ML-r2SCAN+rVV10 gives the PdTe2Tl2 (2 0 1) surface [No. 55] an E_vac − EF of 4.36 eV. ML-DFT-HSE06 gives Mg3LaNb3O12 [R3] an estimated bandgap energy of 5.00 eV. ML-r2SCAN with HSE06 band edges predicts that substitutional S on the P site (SP) in palladium diphosphide [No. 15] (at the chemical potential limit most favorable to the defect) (remark: further charges may be stable) has a formation energy with the Fermi level at midgap of 0.47 eV. ML-r2SCAN+rVV10 predicts that a-Y39.2Sr7.5O27.8N25.6 (remark: a learned potential made the glass) has an E of 89 GPa. ML-r2SCAN+rVV10 predicts that amorphous Hf-Mg-Ba-O-N (cation ratio Hf:Mg:Ba = 56:23:21, N/(N+O) = 0.5) (remark: a learned potential made the glass) has a density of 7.42 g/cm³. ML-r2SCAN+D3 gives a-GaSiAsSe (atomic ratio Ga:Si:As:Se = 33:17:7:43) (remark: a learned potential made the glass) a formation energy per atom of -0.40 eV/atom. ML-HSE06 + spin-orbit coupling gives the interface of InxGa1−xP (x = 0.75) with InP (substrate: GaSb(001)) (remark: this method failed a lab check) a valence-band offset (first layer minus the second layer) of 0.11 eV. an ML model of a learned potential predicts that a-Al15.9Si15.2Ta4.2O64.7 has a density of 3.13 g/cm³.